the FeNi/diamond(110) interface was studied in ML-r2SCAN, where its interface energy equals 4.5 J/m².
the LaPd3/Ga2AsSb(110) interface was studied in ML-r2SCAN, where its interface energy equals -0.1 J/m².
Within ML-r2SCAN, the ZrSi2/AlN(10-10) interface is found to have an interface energy of 1.8 J/m².
the TaB/InGaAs2(001) interface was studied in ML-r2SCAN, where its interface energy equals 1.9 J/m².
the Li/AlN(0001) interface was studied in ML-r2SCAN, where its interface energy equals 1.3 J/m².
Within ML-r2SCAN, the CrSi/3C-SiC(001) interface is found to have an interface energy of 2.5 J/m².
Within ML-r2SCAN, VCoSi on AlGaSb2(110) is found to have an interface energy of 1.6 J/m².
Within ML-r2SCAN, the ScB2/InAlP2(001) interface is found to have an interface energy of 0.6 J/m².
Within ML-r2SCAN, ZrGa2 on BP(110) is found to have an interface energy of 1.5 J/m².
the PdCu3/Ge(110) interface was studied in ML-r2SCAN, where its interface energy equals 0.5 J/m².
the Mo/6H-SiC(000-1) interface was studied in ML-r2SCAN, where its interface energy equals 1.8 J/m².
Within ML-r2SCAN, the RuAl/CdS(0001) interface is found to have an interface energy of 0.7 J/m².
the Ca5Au2/H-terminated diamond(001) interface was studied in ML-r2SCAN, where its interface energy equals 0.8 J/m².
the Pd3B/Ge(111) interface was studied in ML-r2SCAN, where its interface energy equals 0.0 J/m².
YPt2 on Ga2AsP(110) was studied in ML-r2SCAN, where its interface energy equals 0.4 J/m².
the Nb3Ga/BP(110) interface was studied in ML-r2SCAN, where its interface energy equals 1.0 J/m².